# Approximate values from a learned model for possibly hypothetical materials

When ZrNbSc2 (space group P4/mmm) is calculated with ML-r2SCAN meta-GGA, the bulk elastic modulus is 79 GPa. When PdGeSe₄ (space group P2/m) is calculated with ML-r²SCAN+rVV10, the bulk elastic modulus is 45 GPa.